These calculated values have been blurred a little, so none is exact.

Turning to a defect pair of Sn at the In position and Zr at the In position in cubic In₂O₃, the approximate HSE06 hybrid DFT E_b for E_F at midgap (positive means attraction) amounts to -0.3 eV.
The approximate r2SCAN meta-GGA number for the E_mig along [0 0 1] of Sᵢ migration in zircon-type HfSiO₄ (+2 charge state) is 1.46 eV.
We consider P2₁3 RuSi (110) with a P4̄m2 AlInP₂ (100) [zincblende (110)] overlayer, for which the approximate r2SCAN+rVV10 with HSE06 band edges valence band step from the substrate to the film is -1.39 eV.
In this work, the upper limit of the migration energy within the (0 1 0) plane for Mnᵢ migration in polar orthorhombic HfO₂ (neutral, unpaired electrons: 1) (remark: If the spin changes on the way, to 3 unpaired electrons, the barrier in r2SCAN could be as low as 1.61 eV; If the spin changes on the way, to 3 unpaired electrons, the barrier in HSE06 could be as low as 1.47 eV) at the approximate r2SCAN meta-GGA level is about 2.4 eV.
In the case of Mg on Cu's site next to a vacancy of O in Cu2O (Pn-3m) (remark: Mg_Cu–v_O(+1) has rearranged away from the named sites; Mg_Cu–v_O(0) has rearranged away from the named sites), the transition level ε(1+/0) measured from the VBM from approximate HSE06 hybrid DFT is 1.0 eV.
The table lists the approximate r2SCAN meta-GGA interface segregation energy with respect to a bulk-like site in Si₀.₇₅Ge₀.₂₅ for Te in place of Ge or Si at the interface of Si0.75Ge0.25 on Si(001) (0.84×10¹⁴ per cm²) (remark: the alloy is an ordered stand-in) as about 0.06 eV.
If you need the E_b for Si_Ge⁰ + Fᵢ¹⁺ -> (Si_Ge–Fᵢ)¹⁺ (positive means attraction) for a defect pair of a Si substitutional and F in an interstitial position in diamond-cubic Ge, approximate HSE06 hybrid DFT gives about 0.58 eV.
Here the lowest calculated energy vs. the NN pair (charge -3, separation 4.09 Å) for C on O's site next to Ga on Hf's site in HfZrO4 (Pc, an ordered alloy) is given by approximate r2SCAN meta-GGA as 0.4 eV.
Method: approximate r2SCAN with HSE06 band edges; property: hole barrier height; structure: Ta2C on Si(110) (remark: this method failed its lab check); value: 0.79 eV.
Approximate r2SCAN meta-GGA puts the E_f^vac for Ge migration by the vacancy mechanism in Cu (Fm-3m, fcc, on Cu's site, paired with a vacancy of Cu) at 1.32 eV.
We report the approximate r2SCAN meta-GGA interface segregation energy with respect to a bulk-like site in InP for Al- or In-site Mn at the In₀.₅Al₀.₅As-on-InP(001) interface (1.43×10¹⁴ per cm²) as -0.01 eV.
Density functional theory with approximate PBE0 puts the transition level ε(0/1−) measured from the VBM for a defect pair of Be at the Al position and S at the N position in wurtzite AlN (remark: at or just beyond a band edge in HSE06) at about 5.9 eV.
Using approximate r2SCAN+rVV10 with HSE06 band edges, we find that the conduction band step from the bottom layer to the top layer for a vertical SnO/WSTe heterostructure of monolayers is 0.39 eV.
Approximate r2SCAN meta-GGA site energy when replacing gallium in the interior of GaN, with the main interface site taken as zero for In in place of Al or Ga at the interface of AlN on GaN(0001) (2.85×10¹⁴ per cm²): 0.1 eV.
For the activation energy of diffusion for vacancy-assisted diffusion of substitutional Mo on Ta sites in bcc Ta, the approximate r2SCAN meta-GGA value is about 4.59 eV.
In this work, the E_mig along [3 1̄ 0] for vacancy-assisted diffusion of substitutional Ge on Si sites in C54 TiSi₂ at the approximate r2SCAN meta-GGA level is 0.45 eV.
Approximate HSE06 hybrid DFT | zinc replacing germanium or silicon at the interface of Si₀.₅Ge₀.₅ grown on (001)-oriented germanium (1.55×10¹⁴ per cm²) (remark: the alloy is an ordered stand-in) | E_seg (from bulk Ge) | 0.02 eV
